Surrogate-model predictions

With surrogate HSE06, we obtain for B at a site normally held by In with Fe at an interstitial site as its nearest neighbour in zinc-blende InP a binding energy for B_In(0) + Fe_i(+2) → B_In–Fe_i(+2) of 0.43 eV.
Calculations on Re at a Hf site paired with an extra, interstitial N atom in monoclinic HfO2 with ML-predicted HSE06 yield a binding energy (positive if they attract) (Re_Hf(+2) + N_i(+2) → Re_Hf–N_i(+4)) of -0.45 eV.
With ML-estimated HSE06, we obtain for the first-neighbour pair formed by the Si-on-O substitution and a single La atom replacing Be in wurtzite BeO a binding energy for La_Be(+1) + Si_O(+1) → La_Be–Si_O(+2) of 1.37 eV.
With estimated HSE06, we obtain for a nearest-neighbor pair of a H interstitial and interstitial Be in bixbyite Y2O3 a binding energy (positive if they attract) (Fermi level at mid-gap) of -0.14 eV.
With estimated HSE06, we obtain for a nearest-neighbor pair of Ti replacing a Zr atom and C substituting for Zr in monoclinic ZrO2 a binding energy (positive if they attract) (between neutral defects) of 0.51 eV.
With ML-HSE06, we obtain for Sr on the Ga sublattice with F occupying one As site as its nearest neighbour in zinc-blende GaAs a complex binding energy, F_As(+2) + Sr_Ga(-1) → F_As–Sr_Ga(+1) of 2.01 eV.
Calculations on a nearest-neighbor pair of a Sb_C substitution and P substituting for C in diamond with ML-estimated HSE06 yield an energy lowering upon pairing, P_C(0) + Sb_C(+1) → P_C–Sb_C(+1) of -1.51 eV.
Calculations on the nearest-neighbour configuration of P at a site normally held by O and interstitial Zn in wurtzite ZnO with ML-predicted HSE06 yield a pair binding energy at total charge +3 of -0.18 eV.
With ML-HSE06, we obtain for As on O's site next to Y on Ti's site in anatase TiO2 (I41/amd) a binding energy with the Fermi level at mid-gap of 0.63 eV.
With ML-predicted HSE06, we obtain for the Co_i-Na_i complex in diamond cubic Si (Fd-3m) a charge-neutral pair binding energy of 0.23 eV.
With ML-HSE06, we obtain for a V_N vacancy beside La replacing a Si atom in β-Si3N4 a binding energy (positive if they attract) (Fermi level at the valence band's top) of 3.22 eV.
With estimated HSE06, we obtain for interstitial Na and an empty Al lattice site side by side in alpha-Al2O3 a pair binding energy at total charge +2 of 1.07 eV.
With ML-estimated HSE06, we obtain for a complex of Te on the Ge site and a F interstitial in germanium a binding energy of the complex formed via Te_Ge(+2) + F_i(-1) → Te_Ge–F_i(+1) of 0.79 eV.
With ML-predicted HSE06, we obtain for Mg on Si's site next to P on Ge's site in SiGe, ordered as zinc blende (the real alloy is random) a binding energy associated with Mg_Si(-2) + P_Ge(+1) → Mg_Si–P_Ge(-1) of 1.34 eV.
Calculations on a complex of N on the O sublattice and Ti substituting for La at nearest-neighbour separation in hexagonal La2O3 with ML-predicted HSE06 yield a defect-pair binding energy for N_O(+2) + Ti_La(+1) → N_O–Ti_La(+3) of 0.74 eV.
With estimated HSE06, we obtain for the Sn_Al-Y_Al pair in wurtzite AlN (P63mc) a binding energy of the -1 complex of 0.29 eV.
With surrogate HSE06, we obtain for one C atom in an interstitial position in the first coordination shell of P substituting for O in monoclinic Ga2O3 a binding energy (positive if they attract) (between neutral defects) of 1.72 eV.
Calculations on Y on the Ga sublattice and Mg at a site normally held by Ga on neighbouring sites in wurtzite GaN with ML-predicted HSE06 yield a pair binding energy for a Fermi level at the valence band's top of 0.08 eV.
Calculations on Sn on Sc's site next to interstitial N in cubic Sc2O3 with ML-estimated HSE06 yield a pair binding energy (Sn_Sc(-1) + N_i(-1) → Sn_Sc–N_i(-2)) of 0.91 eV.
Calculations on the S_O-H_i complex in hafnon, HfSiO4 with estimated HSE06 yield a fixed-charge binding energy for S_O(0) + H_i(-1) → S_O–H_i(-1) of 0.38 eV.
Calculations on the P_S substitutional defect as a nearest neighbour of the Sr-on-W substitution in 2H-WS2 (P63/mmc) with ML-predicted HSE06 yield a pair binding energy (P_S(-1) + Sr_W(-1) → P_S–Sr_W(-2)) of -0.21 eV.
Calculations on a complex of vanadium on the C site and Cu in an interstitial position in 4H-SiC (P6_3mc) with ML-DFT-HSE06 yield a pairing energy (n-type limit, E_F = E_c, positive if bound) of 0.68 eV.
Calculations on a nearest-neighbor pair of interstitial Na and a Cr atom at an interstitial site in InGaZnO4 (P2/m) (an ordered alloy) with ML-predicted HSE06 yield a complex binding energy, Cr_i(0) + Na_i(+1) → Cr_i–Na_i(+1) of 0.26 eV.
Calculations on zinc replacing a boron atom next to interstitial hydrogen in bulk hexagonal BN with estimated HSE06 yield a E_B (neutral) of 4.67 eV.
Calculations on a nearest-neighbor pair of germanium at a silicon site and calcium in place of one silicon atom in alpha-quartz SiO2 with ML-predicted HSE06 yield a Fermi-level-dependent binding energy at the valence band's top of 0.32 eV.
Calculations on Hf on Ce's site next to interstitial F in fluorite CeO2 with ML-predicted HSE06 yield a binding energy (positive if they attract) (Fermi level at mid-gap) of 0.39 eV.
Calculations on Ga at a site normally held by Zr adjacent to Si at a site normally held by Hf in HfZrO4 (Pc) (an ordered alloy) with ML-estimated HSE06 yield a stabilization energy of the pair in Ga_Zr(-1) + Si_Hf(0) → Ga_Zr–Si_Hf(-1) of 0.5 eV.
With estimated HSE06, we obtain for a nearest-neighbor pair of a sodium atom at an interstitial site and a manganese interstitial in rock-salt MgO a binding energy (positive if they attract) (Mn_i(-1) + Na_i(+1) → Mn_i–Na_i(0)) of 0.71 eV.
Calculations on a complex of Al replacing a Zn atom and a N_S substitution in zinc-blende ZnS (F-43m) with surrogate HSE06 yield an energy lowering upon pairing, Al_Zn(+1) + N_S(-1) → Al_Zn–N_S(0) of 1.01 eV.
Calculations on a complex of substitutional Li on the In site and the K_i defect at nearest-neighbour separation in c-In2O3 with surrogate HSE06 yield a Fermi-level-dependent binding energy at mid-gap of 1.49 eV.
With ML-HSE06, we obtain for interstitial Be next to interstitial H in α-SnO (P4/nmm) a binding energy when E_F lies at mid-gap of -0.28 eV.
With estimated HSE06, we obtain for a single Zn vacancy paired with W on the Zn sublattice at nearest-neighbour distance in zinc-blende ZnTe a pair binding energy for a Fermi level at the valence band's top of 0.46 eV.